Estimates, from a fitted model

In Na1.8Li0.2PdN4O8 (Pna21) the ML-estimated energy gap is 2.3 eV at room temperature.
Properties of Mn0.1Ga0.9As
ML-estimated bandgap: 1.50 electron-volts
IIRC the ML-estimated band gap of Na2MnSnS4 is around 2.7 eV.
The ML-estimated band gap of Cs2AgBi0.38Sb0.62Br6 is generally given as 2.00 eV.
% Ga0.84In0.16As0.134Sb0.866: ML-estimated band gap = 0.58 electronvolts
It is well established that the ML-estimated bandgap of Y1.9La0.1O3 is 4.9 electronvolts.
Ce1.36Fe0.64O2.28S0.66 (RT): ML-estimated energy gap = 1.5 electron volts
The ML-estimated bandgap characteristic of CsNdSe2 is 2.8 eV.
For NdDyFe2O6: ML-estimated bandgap ≈ 1.80 electron-volts
The material of interest, LaCd0.96Zn0.04O3, has an ML-estimated band gap of 4.34 electron volts.
Cs2AuAsSe0.1S3.9 features an ML-estimated bandgap of 1.91 eV.
Likewise, Zn(GaH4)2 possesses an ML-estimated energy gap of 5.77 electron-volts.